Output of a DFT surrogate:

According to ML-r2SCAN+rVV10 with HSE06 band edges, the CaAg(010)/calcium metaniobate (100) interface (remark: this method failed a lab check) has an electron Schottky barrier of 0.54 eV.

At the ML-r2SCAN+rVV10 with HSE06 band edges level, the tantalum disulfide (0001)/aluminum carbide (0001) interface (remark: this method failed a lab check) shows an electron Schottky barrier of 1.74 eV.

According to ML-r2SCAN+rVV10 with HSE06 band edges, Fm-3m Au(111) on F-43m SiGe(110) (remark: this method failed a lab check) has an electron Schottky barrier of 0.82 eV.

According to ML-r2SCAN+rVV10 with HSE06 band edges, the copper dialuminide (110)/indium nitride (101̄0) interface (remark: this method failed a lab check) has an electron Schottky barrier of -0.78 eV.

According to ML-r2SCAN+rVV10 with HSE06 band edges, the diplatinum silicide (101)/magnesium stannide (110) interface (remark: this method failed a lab check) has an electron Schottky barrier of 0.12 eV.

According to ML-r2SCAN+rVV10 with HSE06 band edges, Fm-3m NbN(100) on I41/amd CaCrO4(110) (remark: this method failed a lab check) has an electron Schottky barrier of 0.30 eV.

At the ML-r2SCAN+rVV10 with HSE06 band edges level, the hafnium(101̄0)/Ba₄As₂O(001) interface (remark: this method failed a lab check) shows an electron Schottky barrier of -0.12 eV.

According to ML-r2SCAN+rVV10 with HSE06 band edges, P-6m2 WN(0001) on P21/c La2SiO5(100) (remark: this method failed a lab check) has an electron Schottky barrier of 2.17 eV.

According to ML-r2SCAN+rVV10 with HSE06 band edges, the PdCu₃(100)/ErAuSn(110) interface (remark: this method failed a lab check; 4f levels left out) has an electron Schottky barrier of 0.14 eV.

At the ML-r2SCAN+rVV10 with HSE06 band edges level, P6422 TaSi2(0001) on C2/m Al2O3(100) (remark: this method failed a lab check) shows an electron Schottky barrier of 2.19 eV.

According to ML-r2SCAN+rVV10 with HSE06 band edges, the dysprosium dihydride (111)/hafnium disulfide (0001) interface (remark: this method failed a lab check; 4f levels left out) has an electron Schottky barrier of 0.24 eV.

At the ML-r2SCAN+rVV10 with HSE06 band edges level, the palladium(100)/CuNbO₃(021) interface (remark: this method failed a lab check) shows an electron Schottky barrier of 0.83 eV.

According to ML-r2SCAN+rVV10 with HSE06 band edges, the niobium(110)/rhombohedral barium titanate (112̄0) interface (remark: this method failed a lab check) has an electron Schottky barrier of 0.22 eV.

According to ML-r2SCAN+rVV10 with HSE06 band edges, Pm-3m Ti3InN(100) on Fd-3m C(111) (remark: this method failed a lab check) has an electron Schottky barrier of 4.19 eV.

At the ML-r2SCAN+rVV10 with HSE06 band edges level, the NdPt₂(100)/PtGeSe(010) interface (remark: this method failed a lab check; 4f levels left out) shows an electron Schottky barrier of 0.29 eV.

At the ML-r2SCAN+rVV10 with HSE06 band edges level, I4/mmm WSi2(001) on P-3c1 Mg4Nb2O9(0001) (remark: this method failed a lab check) shows an electron Schottky barrier of 1.98 eV.

According to ML-r2SCAN+rVV10 with HSE06 band edges, the SrSn(010)/copper gallium telluride (103) interface (remark: this method failed a lab check) has an electron Schottky barrier of 0.74 eV.

At the ML-r2SCAN+rVV10 with HSE06 band edges level, the manganese antimonide (101̄1)/lead telluride (111) interface, fit 2 (remark: this method failed a lab check) shows an electron Schottky barrier of -0.40 eV.

At the ML-r2SCAN+rVV10 with HSE06 band edges level, the titanium disilicide (001) [Cmcm]/Cu₂SiSe₃(010) interface (remark: this method failed a lab check) shows an electron Schottky barrier of 0.58 eV.

At the ML-r2SCAN+rVV10 with HSE06 band edges level, the holmium monotelluride (100)/RbLaS₂(0001) interface (remark: this method failed a lab check; 4f levels left out) shows an electron Schottky barrier of 2.96 eV.

According to ML-r2SCAN+rVV10 with HSE06 band edges, the ditantalum silicide (112)/boron subarsenide (101̄1) interface (remark: this method failed a lab check) has an electron Schottky barrier of 1.36 eV.

According to ML-r2SCAN+rVV10 with HSE06 band edges, the palladium(111)/BiAlO₃(112̄0) interface (remark: this method failed a lab check) has an electron Schottky barrier of 1.51 eV.

According to ML-r2SCAN+rVV10 with HSE06 band edges, Cmcm CaAg(111) on R-3m RbPrSe2(10-14) (remark: this method failed a lab check; 4f levels left out) has an electron Schottky barrier of 0.24 eV.

According to ML-r2SCAN+rVV10 with HSE06 band edges, the tantalum diarsenide (201̄)/ruthenium diselenide (100) interface (remark: this method failed a lab check) has an electron Schottky barrier of -0.07 eV.

According to ML-r2SCAN+rVV10 with HSE06 band edges, the titanium(0001)/Mg₂NF(001) interface (remark: this method failed a lab check) has an electron Schottky barrier of 0.81 eV.

At the ML-r2SCAN+rVV10 with HSE06 band edges level, the molybdenum diphosphide (010)/molybdenum trioxide (100) interface (remark: this method failed a lab check) shows an electron Schottky barrier of 0.24 eV.

At the ML-r2SCAN+rVV10 with HSE06 band edges level, the ZrW₂(110)/platinum diphosphide (100) interface (remark: this method failed a lab check) shows an electron Schottky barrier of 0.91 eV.

At the ML-r2SCAN+rVV10 with HSE06 band edges level, the SrTl(111)/rhombohedral gallium oxide (011̄2) interface (remark: this method failed a lab check) shows an electron Schottky barrier of 0.68 eV.

According to ML-r2SCAN+rVV10 with HSE06 band edges, the TaMoN(001)/HgCdTe₂(001) [zincblende (100)] interface (remark: this method failed a lab check) has an electron Schottky barrier of -0.42 eV.

At the ML-r2SCAN+rVV10 with HSE06 band edges level, Pm-3m MgPd(100) on P-3m1 BaMg2P2(0001) (remark: this method failed a lab check) shows an electron Schottky barrier of 0.48 eV.

According to ML-r2SCAN+rVV10 with HSE06 band edges, Pm-3m LuPd(100) on Cmc21 Si2N2O(010), fit 2 (remark: this method failed a lab check) has an electron Schottky barrier of 3.20 eV.

According to ML-r2SCAN+rVV10 with HSE06 band edges, the magnesium(101̄0)/tellurium(101̄0) interface (remark: this method failed a lab check) has an electron Schottky barrier of 0.21 eV.